Formula & Space group & Theory & Bulk elastic modulus [GPa] \\
\hline
Ta$_{5}$N$_{8}$ & #194 & ML-DFT (r2SCAN) & 252 \\
La$_{5}$As$_{4}$Te & #71 & ML-r2SCAN+rVV10 & 70 \\
SiGe2Mo5 & I4/mcm & ML-DFT (r2SCAN) & 235 \\
Mg$_{3}$Al$_{2}$ & #127 & ML-DFT (r2SCAN) & 51.8 \\
ThAsH & #187 & ML-DFT (r2SCAN) & 106 \\
CaRuIrB2 & I-4m2 & ML-DFT (r2SCAN) & 106 \\
MgNiP$_{2}$O$_{7}$ & #9 & ML-r2SCAN+U & 117 \\
CaAuZn$_{2}$Sn & #107 & ML-DFT (r2SCAN) & 69 \\